Learned estimates of DFT results for known or invented materials (not first-principles results).

Within ML-r2SCAN+rVV10 with HSE06 band edges, tetragonal ZnSnP2(100) grown on tetragonal MgAs4(101) is found to have a valence offset (film less substrate) of -0.02 eV.

Within ML-DFT-r2SCAN, the (120) facet of Ga2 Hg1 O4 Si1 (Pmn21) is found to have a surface energy of 0.51 J/m².

Within ML-r2SCAN+rVV10, a Re(10-10) contact to 1L-GaTe is found to have a unrelaxed work of separation of 1.98 J/m².

the Nb3Ga2/Si(001) interface, with Be segregated at the interface was studied in ML-DFT-r2SCAN, where its interface energy equals 0.95 J/m².

Within ML-DFT-r2SCAN, Cd4 In3 Ni1 Pd1 (P-31m) is found to have an estimated band gap of 0.00 eV.

Zn(0001) on MgF2(100) (rutile structure) was studied in ML-r2SCAN+rVV10 with HSE06 band edges, where its electron barrier equals 2.16 eV.

Within ML-r2SCAN0, Al1 La1 O3 (R-3c) (remark: without LO-TO splitting) is found to have a highest zone-center phonon of 774 cm⁻¹.

Within ML-DFT-r2SCAN, the (10-10) facet of In1 Mo1 N2 (P-31m) is found to have a work function of 4.20 eV.